Rough figures, taken from calculations and perturbed at random.

With the approximate r2SCAN functional, the migration barrier ΔE$_m$ in all three dimensions (upper limit) for diffusion of interstitial lanthanum in GaN (P6$_3$mc, wurtzite, q=+3) (remark: In r2SCAN a form with the displaced host atom further from the guest, or the host further rearranged, lies up to 0.8 eV below the lowest compact form) works out to 1.53 eV.
In the approximate r2SCAN description of Ru migration by the vacancy mechanism in TiN (Fm-3m, rock-salt, on Ti's site, paired with a vacancy of Ti) (remark: The lowest form has the vacancy as far from the guest as the definition allows, so they may repel, and be kept together only by the definition), the highest saddle-point energy for solute jumps is about 3.31 eV.
According to approximate HSE06, the E$_b$ (neutral defects, energy cost of separating the pair) for the beryllium-tellurium pair (BeAl–TeAs) in zinc-blende AlAs (F$\bar{4}$3m) equals 3.15 eV.
For a system consisting of the interface between crystalline Os and a-Al$_2$O$_3$ (remark: a learned potential made the glass; doubtful), the approximate r2SCAN with HSE06 band edges hole barrier height is about 3.24 eV.
For the band offset VBM(In$_{0.1875}$Al$_{0.8125}$N) − VBM(AlN) for InAlN (In fraction 0.1875)/AlN, pseudomorphic on AlN(0001) (remark: this method failed a lab check: barrier for holes), the approximate HSE06 + SOC value is about 0.7 eV.
Within the approximate HSE06 approximation, the ΔE$_{seg}$ (Si$_{0.25}$Ge$_{0.75}$ bulk → interface) for the Ge/Si$_{0.25}$Ge$_{0.75}$(001) heterojunction with an interfacial Ge or Si atom replaced by Bi (1.59 x 10^14 cm^-2) (remark: the alloy is an ordered stand-in) takes the value -0.02 eV.
For Ti in Al at 600 K, we find the approximate r2SCAN grain-boundary segregation free energy ΔG$_{seg}$ to be -0.1 eV.
